Compound  Space group  Case  Functional  Remark  Result
Ti(0001)/Ti-terminated TiB2(0001)  -  -  ML-r²SCAN+rVV10  this method failed a lab check  work of separation 4.7 J/m²
Tl(0001)/La2O3(0001)  -  -  ML-r²SCAN+rVV10  this method failed a lab check  work of separation 0.5 J/m²
Zn2W3O8  P63mc, hexagonal  (10-10) surface plane  ML-r²SCAN+U+rVV10  -  ionization energy 5.2 eV
amorphous Hf48Ti29Al23 oxide  -  -  ML-r²SCAN+rVV10  a learned potential made the glass  density 6.8 g/cm³
Al9In3Bi4Ir2  P1, triclinic  -  ML-r²SCAN+rVV10  -  shear modulus 31 GPa
Ag(111)/PdSi(111)  -  -  ML-r²SCAN+rVV10  this method failed a lab check  work of separation 2.2 J/m²
Cs2LiPSe4  Fddd  -  ML-r²SCAN and r²SCAN+rVV10  -  static permittivity 7
Ba2MoO5  Pnma, orthorhombic  (100) surface plane, from the bulk band edges  ML-r²SCAN  -  ionization energy 5.4 eV
ZnCd3Te4As4Se6  P-43m, cubic  T = 300 K  ML-r²SCAN+rVV10  -  isotopically pure lattice thermal conductivity 0.9 W/(m K)
GaAg3GeAu31S20  R-3m, rhombohedral  -  ML-HSE  -  estimated band gap 1.0 eV
CoCr2Se4  C2/m, monoclinic  nickel dopant on a cobalt site  ML-r²SCAN with HSE06 band edges  further charges may be stable  transition level above valence band (0/-1) 0.9 eV
Lu2Ag2In  P4/mbm  (201) surface  ML-r²SCAN  -  adsorption energy of CH3 by r2SCAN 0.0 eV
amorphous Ni76Hf19Si5 oxide  -  -  ML-r²SCAN+rVV10  a learned potential made the glass  formation energy -2.2 eV/atom
Ca2HfZrO6  P21/c  at 300 K  ML-r²SCAN  -  isotopically pure lattice thermal conductivity 4 W/(m K)
Ba5In2Bi5  C2/m, monoclinic  -  ML-r²SCAN+rVV10  -  energy of formation -0.9 eV/atom
BaTeO4  Pbcn, orthorhombic  (010) surface plane, from the bulk band edges  ML-r²SCAN+U  -  ionization energy 5.6 eV